Compound  Space group  Method  Result
(NH4)4(HTeOF3)(HTeSO5F3)(SO4)  No. 1  ML-r²SCAN+rVV10  estimated minimum vertical band gap in the presence of SOC 5.02 eV
NdTiV4S3O9  No. 18  ML-r²SCAN+U  maximum phonon gap 23 cm⁻¹